Estimates, from a fitted model

# ML-estimated second-order elastic constant C44 [gigapascals]; ML-estimated modulus of rigidity [GPa]; ML-estimated melting temperature [kelvin]
Nb0.8Tc0.2: 46.8, 65, 2296
CrCeNi₀.₁Au₀.₉: 26.3, 24.1, 1309
Fe0.5Mn0.5: 140, 83, 1645
Ba₂Dy₂Ru₄O₁₃: 65, 66, 1752
ZnF: 24.4, 21.5, 782
Ba₂Mn₀.₉₈Fe₀.₀₂Ag₁.₈₆Se₂O₂: 33.7, 31.5, 1463
CaMgGe₀.₀₅C₁.₉₅O₆: 41.2, 47.0, 1337
Sc2Ru2S7: 45.7, 47.6, 1466
Mn2.6093Ta0.0807Al0.19N4: 45.2, 47.5, 1253
Ce0.3Dy0.7: 20.3, 18.0, 1288
Sr₀.₉₇Ba₀.₀₃BrF: 26.1, 23.6, 1221
Ni0.13Au0.87: 45.5, 32.3, 1176
hexagonal Mg₃V₇ (P6₃mc, #186): 46.9, 44.2, 1396
Sn₀.₀₉₉₇Ge₀.₈₉₆₉Te: 31.9, 18.9, 822
cubic NbWV (Im-3m, #229): 58, 66, 2485
CaSnTeSe: 19.6, 20.0, 1267
Ru0.8Rh0.2S1.92 (Pa-3): 98, 114, 1708
Li₁₀Sn₀.₁Pb₂.₉: 25.3, 17.1, 979
Yb0.9Sr0.1: 18.4, 10.3, 1049
Ca(KO)₂: 23.2, 24.9, 1397
CoPO₃: 46.1, 47.2, 1319
Tm₅GeC₂: 57, 62, 2119
TiMnNb (Im-3m): 48.9, 53, 1798
Ti₁.₄₁Al₀.₅₉: 65, 58, 1730
FeCoPt: 98, 73, 1623
HfNa₃: 5.6, 5.2, 619
Sr(HO)₂: 12.0, 19.6, 1016
Ba₅Yb₇.₉₅Gd₀.₀₅Zn₄O₂₁: 64, 59, 2112
ZrZnSe3: 16.6, 21.1, 1380
TiB₆: 56, 109, 2340
BeCl₁.₉₆H₀.₀₄: 6.5, 7.7, 557
trigonal Mg₀.₉₉Mn₀.₀₁H₂O₂ (P-3m1, #164): 21.9, 37.0, 1018